Si₅O₂N₂ (P2₁) by ML-HSE06 => electronic permittivity 5.21
Ca2Mg2As3 (C2/m) by ML-r2SCAN and r2SCAN+rVV10 => static permittivity 15.5
rhombohedral Al₄C₃(0001) on bcc Mo(110) by ML-r2SCAN+rVV10 (remark: this method failed a lab check) => work of separation 2.41 J/m²
Be₄KP₃ (P4/mmm) by ML-HSE06 => predicted band gap 1.37 eV
Pt(111)/SnO₂(101) stack by ML-r2SCAN+rVV10 with HSE06 band edges => electron barrier 0.47 eV
amorphous SiO2/HfO2 with an oxide layer of 75% Tl and 25% Tc by ML-r2SCAN (remark: a learned potential made the glass; this method failed a lab check; the HfO2 is largely crystalline) => threshold shift -0.952 V
amorphous SiO2/HfO2 with an oxide layer of 50% Al and 50% U by ML-r2SCAN (remark: a learned potential made the glass; this method failed a lab check; the HfO2 is largely crystalline) => threshold shift -0.010 V
Cs2RbHgF6 (C2) by ML-r2SCAN => mean electron mass 17.1 electron masses